These calculated values have been blurred a little, so none is exact.

Evaluating the electron Schottky barrier for a TbMg(111)/ScBO3(10-11) Schottky contact (remark: this method failed a lab check: a barrier's change between two metals on one substrate; 4f levels left out) with approximate r2SCAN+rVV10 with HSE06 band edges gives about 0.95 eV.
Question: For monolayer PbI2 on Hf(0001) (remark: the sheet didn't stay whole; this method failed a lab check: a barrier's change between two contacts, against spectra), what is the electron Schottky barrier in approximate r2SCAN+rVV10 with HSE06 band edges? Answer: about 1.32 eV.
In approximate r2SCAN with hybrid band edges, the conduction band offset ΔE_c (positive if lower in Ge) associated with amorphous Ga0.8Hf0.2O1.6 on a Ge substrate (remark: a learned potential made the glass; this method failed its lab check) is 1.2 eV.
As for the Au(100)/1L WS2 junction (remark: this method failed a lab check: a barrier's change between two contacts, against spectra), the electron Schottky barrier with approximate r2SCAN+rVV10 with HSE06 band edges comes out at 0.56 eV.
If you need the electron Schottky barrier for the NiSi/Si(111) interface, with interfacial B (remark: this method failed its lab check), approximate r2SCAN with HSE06 band edges gives about 1.1 eV.
Note on Pm-3m NdCd(110) on P-4m2 InGaSb2(100) [zincblende (110)] (remark: this method failed a lab check: a barrier's change between two metals on one substrate; 4f levels left out): electron Schottky barrier with approximate r2SCAN+rVV10 with HSE06 band edges is about -0.17 eV.
Approximate r2SCAN+rVV10 with HSE06 band edges | P4/mmm CuAu(101) on P42/mnm GeO2(100) (remark: this method failed a lab check: a barrier's change between two metals on one substrate) | electron Schottky barrier | about -0.22 eV
For a system consisting of YSi on InAlP2(001) (remark: this method failed a lab check: a barrier's change between two contacts on one III–V crystal; this method failed a lab check: a barrier's change between two nitrides or other such compounds on Si or Ge), the approximate r2SCAN with HSE06 band edges electron Schottky barrier is about 0.78 eV.
Here the electron Schottky barrier for an Ir2P(110)/Ag2GeO3(001) Schottky contact (remark: this method failed a lab check: a barrier's change between two metals on one substrate) is given by approximate r2SCAN+rVV10 with HSE06 band edges as about 0.78 eV.
Density functional theory with approximate r2SCAN+rVV10 with HSE06 band edges puts the electron Schottky barrier for CuAlO2(01−12) (delafossite structure) covered by Cu(001) at 1.51 eV.
Evaluating the electron Schottky barrier for the RuO2/β-Ga2O3(010) interface (remark: this method failed its lab check) with approximate r2SCAN with HSE06 band edges gives 1.7 eV.
The approximate r2SCAN+rVV10 with HSE06 band edges electron Schottky barrier for an YB2(11-20)/Cu2SiSe3(010) Schottky contact (remark: this method failed a lab check: a barrier's change between two metals on one substrate) is about -0.12 eV.
Turning to Ni3Ge on Ge(110), the approximate r2SCAN with HSE06 band edges electron Schottky barrier amounts to 0.52 eV.
Q: What is the approximate r2SCAN+rVV10 with HSE06 band edges electron Schottky barrier for a cubic TaN(100)/CuAlTe2(001) Schottky contact (remark: this method failed a lab check: a barrier's change between two metals on one substrate)? A: 1.64 eV.
Property: electron Schottky barrier; system: YTaO4(010) (M′-fergusonite structure) covered by Mo(110); approximate r2SCAN+rVV10 with HSE06 band edges value: 0.98 eV.
